This document contains no calculations or measurements, only machine-learned estimates of what each named method would give. Some random noise has been added.

In estimated DFT-r2SCAN, the segregation energy (best interface site versus semiconductor bulk, negative values favour pile-up) associated with niobium at an interstitial site at the Hf5Ge3/germanium(111) interface (remark: an idealized interface) is -3.0 eV.
Density functional theory with estimated DFT-HSE06 puts the neutral-pair binding energy for an added hafnium atom on top of the layer trapped at the V_Mo defect in 1L-MoSe2 at 6.4 eV.
The estimated DFT-HSE06 pairing energy (positive = bound) for neutral pair from neutral constituents for the Ta-Cr pair (Ta_i–Cr_i) in diamond cubic Si (#227) is 0.6 eV.
Property: solute segregation energy (energy with the dopant at its preferred interface site less that with it in the semiconductor); system: a single ruthenium interstitial located at the silicon(111)/zirconium (hcp) boundary (remark: an idealized interface); estimated DFT-r2SCAN value: -3.15 eV.
In estimated DFT-HSE06, the binding energy (separated minus paired, all defects neutral) associated with a single molybdenum adatom adjacent to carbon at a site normally held by Mo in 1L-MoSe2 is 5.6 eV.
For the Mn_Si–N_i complex in zinc-blende Si0.5Ge0.5 (F-43m, no. 216, an ordered alloy), the estimated DFT-HSE06 binding energy (positive if they attract) (between neutral defects) is 1.60 eV.
In the case of gold(001) in contact with anti-CdI2-type diniobium carbide (01-12) across an interface containing 4.3e14 boron atoms per square centimetre (remark: this method has passed no lab check, and failed one on pairs that react), the relaxed separation energy per unit area from estimated r2SCAN+rVV10 is 3.53 J/m2.
Note that the estimated DFT-HSE06 binding energy of the complex (neutral pair from neutral constituents, positive if bound) for interstitial Mn next to interstitial W in HfSiO4 (I41/amd) is 0.8 eV.
With exchange and correlation described by estimated r2SCAN+rVV10, the relaxed work of adhesion for cobalt aluminide (110) deposited over boron impurities at 6.0e14 cm⁻² on zirconia(-111) (baddeleyite type) (remark: this method failed a lab check: a work of adhesion's change between two substrates) is 1.57 J/m2.
Checked the estimated DFT-r2SCAN interfacial dopant segregation energy for silicon substituting for Ge at the interface that germanium(001) forms with dizirconium silicide (relaxed from COD 2310931) (remark: an idealized interface) and got about -0.54 eV.
